crystal, space group, theory, result
AgFeO2, P63/mmc, ML-r2SCAN+U, α_V/3 at 300 K 7 ppm/°C
Zr2TiMnCu2Sn, R3m, "ML-r2SCAN, quasi-harmonic to first order", direction-averaged linear expansion coefficient α_L(300 K) computed with the r2SCAN functional 11 ppm/°C
rhombohedral Ti5Al2P3, "R-3m, rhombohedral", ML-r2SCAN, α_V/3 at 300 K 9 ppm/°C
NiRu3Al4, Pmmm, "ML-r2SCAN, quasi-harmonic to first order", direction-averaged linear expansion coefficient α_L(300 K) computed with the r2SCAN functional 8 ppm/°C
monoclinic InP2, "C2/c, monoclinic", ML-r2SCAN, α_V/3 at 300 K 6 ppm/°C
tetragonal V2Al5Ge, "P-4m2, tetragonal", ML-r2SCAN, α_V/3 at 300 K 11 ppm/°C
trigonal MgGeIrO6, "P-31c, trigonal", "ML-r2SCAN, quasi-harmonic to first order", direction-averaged linear expansion coefficient α_L(300 K) computed with the r2SCAN functional 8 ppm/°C
rhombohedral ZnInPSe, "R3m, rhombohedral", ML-r2SCAN, α_V/3 at 300 K 7 ppm/°C